Machine-learning estimates, not calculations

magnesium(0001)/hafnium oxide (111) (baddeleyite structure) interface / surrogate r²SCAN+rVV10 (remark: this method failed a lab check: a work of adhesion's change between two substrates) / interfacial work of separation: 0.84 J m⁻²
copper aluminum ditelluride (001) [I-42d] covered by PtSn(10-11) [P6_3/mmc] / surrogate r²SCAN+rVV10 (remark: this method failed a lab check: work of separation) / interfacial work of separation: 1.07 J m⁻²
C2/m NbSb2(20-1) on P4132 Nb3Al2C(100) / surrogate r²SCAN+rVV10 / interfacial work of separation: 2.19 J m⁻²
Ag2BaS2(10-11) [P-3m1] covered by barium metasilicate (001) [P2_12_12_1] / surrogate r²SCAN+rVV10 / interfacial work of separation: 0.5 J m⁻²
AlGaN2(100) [Pmc2_1] [wurtzite (11-20)] covered by copper diselenide (010) [Pnnm] / surrogate r²SCAN+rVV10 (remark: this method failed a lab check: work of separation) / interfacial work of separation: 0.62 J m⁻²
MgPd(100) [Pm-3m] covered by molybdenum(100) [Im-3m] / surrogate r²SCAN+rVV10 / interfacial work of separation: 4.59 J m⁻²
silver indium oxide (01-12) [R-3m] covered by molybdenum dioxide (100) [P4_2/mnm] / surrogate r²SCAN+rVV10 (remark: this method failed a lab check: work of separation) / interfacial work of separation: 0.92 J m⁻²
silver aluminum selenide (101) [I-42d] covered by LiPd(10-10) [P-6m2] / surrogate r²SCAN+rVV10 (remark: this method failed a lab check: work of separation) / interfacial work of separation: 1.66 J m⁻²
tantalum pentoxide (100) [C2/c] covered by Pt3Ge(101) [I4/mcm] / surrogate r²SCAN+rVV10 (remark: this method failed a lab check: work of separation) / interfacial work of separation: 1.02 J m⁻²
potassium arsenide (10-10) [P6_3/mmc] covered by barium zincate (0001) [P3_121] / surrogate r²SCAN+rVV10 / interfacial work of separation: 0.86 J m⁻²
rhodium(III) oxide (010) [Pbcn] covered by zirconium disilicide (001) [Cmcm] / surrogate r²SCAN+rVV10 (remark: this method failed a lab check: work of separation) / interfacial work of separation: 3.68 J m⁻²
phosphorus(010) [Cmce] covered by barium hydride bromide (001) [P4/nmm] / surrogate r²SCAN+rVV10 / interfacial work of separation: 0.22 J m⁻²